# Neural-network predictions for possibly hypothetical materials

Crystal  Symmetry  System  Method  Remark  Result
amorphous Si18.8Ge7.8P5.8O67.6  -  -  ML-r2SCAN  a learned potential made the glass  total dielectric constant (electronic + ionic) 4.46
amorphous Si19.2P6.2La6.2Mg2.7O65.8  -  -  ML-r2SCAN+rVV10  a learned potential made the glass  formation energy per atom -3.03 eV per atom
BrFFeO2Sn2  P2_1/m  -  ML-HSE06  -  predicted band-gap energy 2.49 eV
SrCa4O5  C2/m  N on O's site, in the growth that favours it most  ML-r2SCAN with HSE06 band edges  further charges may be stable  defect formation energy at mid-gap 1.01 eV